Formula	Method	Remark	Result
Sr0.5Pb0.5Ti0.25Ge0.75O3/PbTiO3, strained to SrHf0.25Ti0.75O3 (001)	an ML model of a dielectric-dependent hybrid with spin–orbit coupling	this method failed a lab check	valence band lineup (Sr0.5Pb0.5Ti0.25Ge0.75O3 measured from PbTiO3) -0.36 eV
β-AlIn0.25Ga0.75O3/β-Al1.5In0.25Ga0.25O3, strained to β-Al1.25Ga0.75O3 (010)	an ML model of a dielectric-dependent hybrid with spin–orbit coupling	this method failed a lab check	valence band lineup (β-AlIn0.25Ga0.75O3 measured from β-Al1.5In0.25Ga0.25O3) 0.15 eV
SrZrO3/BiYO3, strained to Sr0.5Ca0.5HfO3 (001)	an ML model of a dielectric-dependent hybrid with spin–orbit coupling	this method failed a lab check	valence band lineup (SrZrO3 measured from BiYO3) -1.58 eV
β-Al1.5In0.5O3/β-Ga2O3, strained to β-Al0.75In0.5Ga0.75O3 (−201)	an ML model of a dielectric-dependent hybrid with spin–orbit coupling	this method failed a lab check	valence band lineup (β-Al1.5In0.5O3 measured from β-Ga2O3) -0.15 eV
SrSn0.25Ti0.75O3/SrZrO3, strained to LaInO3 (001)	an ML model of a dielectric-dependent hybrid with spin–orbit coupling	this method failed a lab check	valence band lineup (SrSn0.25Ti0.75O3 measured from SrZrO3) 0.70 eV
SrTi0.75Ge0.25O3/YInO3 on SrZrO3(001)	an ML model of a dielectric-dependent hybrid with spin–orbit coupling	this method failed a lab check	valence band lineup (SrTi0.75Ge0.25O3 measured from YInO3) 0.35 eV
β-AlGaO3/β-Al0.75In0.25GaO3, strained to β-Al1.25Ga0.75O3 (010)	an ML model of a dielectric-dependent hybrid with spin–orbit coupling	this method failed a lab check	valence band lineup (β-AlGaO3 measured from β-Al0.75In0.25GaO3) -0.07 eV
KTa0.25Sb0.75O3/KTa0.5Sb0.5O3, strained to LaAl0.25In0.75O3 (001)	an ML model of a dielectric-dependent hybrid with spin–orbit coupling	this method failed a lab check	valence band lineup (KTa0.25Sb0.75O3 measured from KTa0.5Sb0.5O3) 0.04 eV
β-Al1.5In0.5O3/β-Al1.25In0.25Ga0.5O3, strained to β-AlGaO3 (001)	an ML model of a dielectric-dependent hybrid with spin–orbit coupling	this method failed a lab check	valence band lineup (β-Al1.5In0.5O3 measured from β-Al1.25In0.25Ga0.5O3) 0.01 eV
LaAlO3/LaGaO3 on SrTiO3(001)	an ML model of a dielectric-dependent hybrid with spin–orbit coupling	this method failed a lab check	valence band lineup (LaAlO3 measured from LaGaO3) 0.14 eV
SrTiO3/BiGaO3 on K0.5Ag0.5Ta0.75Sb0.25O3(001)	an ML model of a dielectric-dependent hybrid with spin–orbit coupling	this method failed a lab check	valence band lineup (SrTiO3 measured from BiGaO3) -0.63 eV
β-Al0.75In0.25GaO3/β-Al1.5In0.5O3, strained to β-Al0.25Ga1.75O3 (001)	an ML model of a dielectric-dependent hybrid with spin–orbit coupling	this method failed a lab check	valence band lineup (β-Al0.75In0.25GaO3 measured from β-Al1.5In0.5O3) 0.22 eV